Predictions of a model fitted to DFT for real and hypothetical materials

ML-r²SCAN run on HgAlAsSe [R3m], neutral V(Se) center, Se-rich growth conditions finished: formation enthalpy = 1.70 eV
ML-r2SCAN+rVV10 run on a-Te-Ga-Si (26 at.% Ga and 18 at.% Si, balance Te) (remark: a learned potential made the glass) finished: formation energy E_f = -0.14 eV atom⁻¹
ML-r2SCAN and HSE06 run on Fe3RuO6 [R-3] finished: static dielectric constant κ = 21.6
ML-r²SCAN run on Gd3Al2Bi2O11F3 (001) surface [P4/nmm] finished: ionization energy = 6.83 eV